ML-DFT-r2SCAN gives HgZnSiSe4 in I-4 (temperature: 300) a mean lattice thermal conductivity with one isotope of each element at 300 K by the Boltzmann equation in r2SCAN of 1.95 W/(m K). ML-r²SCAN+U and HSE06 gives orthorhombic MnBaRbO4 in Pnma, No. 62 a static dielectric constant of 12.3. ML-DFT-r2SCAN gives rhombohedral Mo8CuNa15O32 in R-3m, No. 166 a predicted band gap of 1.75 eV. ML-DFT-r2SCAN gives LiMgCd in Cmcm a plasma frequency of 6.27 eV. ML-DFT-r2SCAN predicts that orthorhombic ZrMgPd in Pmmn, No. 59 has a formation energy of -0.52 eV/atom. ML-DFT-r2SCAN predicts that amorphous 77.9SiO2-16.3La2O3-5.8TiO2 (mol%) (remark: a learned potential made the glass) has a formation energy of -3.16 eV/atom. ML-PBEsol + SOC predicts that rhombohedral Na2Rh3Se2 in R-3m, No. 166 has a resistivity at 300 K of 65 μΩ cm. ML-r²SCAN+U gives the (111) facet of orthorhombic Mn2TbO5 in Pbam, No. 55 a surface energy of 1.42 J/m2. ML-DFT-r2SCAN gives CaLa2O4 in Pnma a bulk modulus of 91 GPa. ML-DFT-r2SCAN predicts that Al3Tc on amorphous Al2O3 (remark: a learned potential made the glass; this method failed a lab check) has an effective work function of 3.69 eV. ML-r²SCAN+rVV10 gives C2H12Cl4HgN2O in P21/m a formation energy of -0.58 eV/atom. ML-DFT-r2SCAN predicts that a-SiO2/(La,Ta)Ox/a-HfO2 (La:Ta = 50:50 in the interlayer) (remark: a learned potential made the glass; this method failed a lab check; the HfO2 is largely crystalline) has a threshold shift of -0.363 V.